ML-r2SCAN with HSE06 band edges predicts that ScCo deposited on GaN(0001) (remark: this method failed a lab check) has an n-type SBH of 0.69 eV. ML-HSE06 hybrid DFT predicts that the (001) surface of LiLaNiWO6 (P21/m) (from the bulk band edges) has a VBM depth below vacuum of 6.37 eV. ML-r2SCAN+rVV10 gives non-crystalline In0.12Ga0.1As0.38Se0.4 (remark: a learned potential made the glass) a density (d) of 4.99 g cm⁻³. ML-r2SCAN+U gives Mn4B6PoO12 (I-43m) a static dielectric constant of 9.5.